Properties predicted by machine learning for materials that may not exist (not calculations):

Sr2Ag3Pd2 in C2/m, monoclinic by ML-r²SCAN => interband contribution to ε2 at 3 eV 7.52
Ca2MgBaO5 in Ima2, orthorhombic, calculated at 300 K by ML-r²SCAN+U => percentage share of four-phonon interactions in the scattering of heat-conducting phonons 10.6